A fitted model's guesses for known or invented materials (not calculations)

When Ca₅ScIn₃Ge₃O (P4/nmm) is calculated with ML-r2SCAN, the modulus of elasticity is 92 GPa.
When CsTaVSe2S2 (Pmm2) is calculated with ML-r2SCAN+rVV10, the modulus of elasticity is 54 GPa.
When the strontium scandium oxide Sr₄ScO₅ (R3̄m) is calculated with ML-r2SCAN, the modulus of elasticity is 164 GPa.
When AgZnGa₂ intermetallic (C2/c) is calculated with ML-r2SCAN, the modulus of elasticity is 59 GPa.
When Ba₂PdIn₈ intermetallic (P4/mmm) is calculated with ML-r2SCAN, the modulus of elasticity is 62 GPa.
When GeBr₂F₂ (C2/c) is calculated with ML-r2SCAN+rVV10, the modulus of elasticity is 13 GPa.
When MgZr₄ intermetallic (I4/m) is calculated with ML-r2SCAN, the modulus of elasticity is 94 GPa.
We ran ML-r2SCAN+rVV10 on the palladium rhodium telluride Pd₃RhTe₈ (C2/m) and found that its modulus of elasticity is 73 GPa.
When Ca₁₁YAl₈PdRh (P2/m) is calculated with ML-r2SCAN, the modulus of elasticity is 62 GPa.
We ran ML-r2SCAN on W₄Al₁₇ intermetallic (C2/c) and found that its modulus of elasticity is 225 GPa.
When Zr₂IrGa intermetallic (P2₁/m) is calculated with ML-r2SCAN, the modulus of elasticity is 149 GPa.
When YMg2Zr3Sn5 (P-42m) is calculated with ML-r2SCAN, the modulus of elasticity is 119 GPa.
When MgCu(CO₃)₂ (P1̄) is calculated with ML-r2SCAN, the modulus of elasticity is 144 GPa.
When the silver palladium chloride Ag₆PdCl₈ (P3̄1m) is calculated with ML-r2SCAN, the modulus of elasticity is 27 GPa.
We ran ML-r2SCAN+D4 on the lithium calcium oxide Li₂CaO₂ (R3̄m) and found that its modulus of elasticity is 163 GPa.
When Ca₂Ag₃MnAl₄ intermetallic (P4̄m2) is calculated with ML-r2SCAN, the modulus of elasticity is 68 GPa.
We ran ML-r2SCAN+rVV10 on the barium yttrium arsenide Ba₃YAs₃ (P2₁3) and found that its modulus of elasticity is 53 GPa.
We ran ML-r2SCAN+U on Sr₂LaV₂Ni₇ intermetallic (I4/mmm) and found that its modulus of elasticity is 90 GPa.
When the scandium iridium germanide ScIr₃Ge₄ (Pm) is calculated with ML-r2SCAN, the modulus of elasticity is 194 GPa.
We ran ML-r2SCAN+rVV10 on Tl₂H₉C₃SIO₇ (P1) and found that its modulus of elasticity is 18 GPa.
We ran ML-r2SCAN+rVV10 on the cesium vanadium sulfide Cs₂VS₃ (C2/m) and found that its modulus of elasticity is 23 GPa.
When the cesium lithium mercury oxide Cs₂Li₄Hg₂O₅ (P4₂/mnm) is calculated with ML-r2SCAN+rVV10, the modulus of elasticity is 51 GPa.
When Mg₇O₆S (P3₁) is calculated with ML-r2SCAN, the modulus of elasticity is 173 GPa.
When KNaSrCo₄O₈ (P2₁/m) is calculated with ML-r2SCAN, the modulus of elasticity is 151 GPa.